Surrogate-model predictions for materials that may not exist (not first-principles results)

formula & space group & functional & absorption of a small sphere in water (400 to 700 nm) [μm²/μm³] \\
\hline
HfBeNi & P6$_{3}$/mmc & ML-r²SCAN & 15.9 \\
Sb3Rh2AgIn3 & P-62m & ML-r²SCAN & 13.6 \\